Machine-learning estimates, not calculations

When tungsten diffusing interstitially in ordered zinc-blende GaInAs$_2$ (space group P$\bar{4}$m2, no. 115) (charge state +2) is calculated with ML-predicted r2SCAN, the migration barrier is 0.98 eV.
We ran ML-estimated r2SCAN on palladium diffusing interstitially in zinc-blende ZnTe (space group F$\bar{4}$3m, no. 216) (charge state 0) and found that its migration barrier is 0.42 eV.